The numbers that follow are not calculations or measurements: all are machine-learned estimates of what the specified method would give. Some random noise has been added.

Here the defect-defect binding energy for substitutional Na on the Si site in the first coordination shell of C substituting for Ge in SiGe (remark: all defects neutral) is given by estimated HSE06 as about 1.8 eV.
The estimated r2SCAN+rVV10 data give the relaxed separation energy per unit area for the TiN(001)/Ti-ended Ti3AlC2(0001) (312 MAX structure) boundary decorated with Al at 11.3 atoms per nm² (remark: this method has passed no lab check, and failed one on pairs that react) as about 1.7 J/m2.
In estimated HSE06, the binding energy associated with a single O adatom next to Cr occupying one W site in monolayer WS2 (remark: all defects neutral) is 1.3 eV.
What does estimated r2SCAN give for the dopant segregation energy (best interface site relative to the semiconductor interior, negative if the interface is preferred) of an interstitial C atom at the interface of ScCo on SiGe(001) (remark: an idealized interface)? -3.0 eV.
The estimated r2SCAN data give the best-site segregation energy for interstitial Cl located at the Ge(111)/NiSi boundary (remark: an idealized interface) as -3.2 eV.
In this work, the complex binding energy (sum of the two neutral formation energies minus that of the neutral pair) for the 1NN complex of an empty O lattice site with the Ti-on-Ce substitution in fluorite CeO2 at the estimated HSE06 level is 1.0 eV.
As for substitutional W on the Ge site next to Pd at an interstitial site in Ge (Fd-3m), the defect binding energy (pair and separate parts all uncharged, positive means bound) with estimated HSE06 comes out at 1.5 eV.
Estimated r2SCAN predicts the dopant segregation energy (positive if the dopant prefers the semiconductor interior to every interface site) for the Se-on-Si substitution at the interface between amorphous Hf0.9Si0.1O1.45N0.36 and SiGe(001) (remark: an idealized interface; a learned potential made the glass) to be about -1.5 eV.
Estimated HSE06 pair dissociation energy (energy needed to split the neutral pair into isolated neutral defects) for the Sc_Si substitutional defect paired with interstitial Nb at nearest-neighbour distance in silicon: 2.1 eV.
Result for ZnTe (F-43m) with a single Sc interstitial sitting right next to the Pt interstitial, estimated HSE06 level, pair binding strength (energy by which the neutral pair lies below its separate neutral constituents): 1.4 eV.
System: the N interstitial in the first coordination shell of Hf on a host lattice site in Ge; functional: estimated HSE06; pair binding energy (neutral charge states, negative if unbound): about 2.7 eV.
